Within an ML model of a learned potential, non-crystalline SiO$_{2}$-La$_{2}$O$_{3}$ (molar ratio 98.5:1.5) is found to have a dens. of 2.30 g/cm^3.

Within ML-r2SCAN+rVV10 with HSE06 band edges, TmN(100) covered by NaI(110) (remark: 4f levels left out) is found to have a valence band offset of the film with respect to the substrate of -2.04 eV.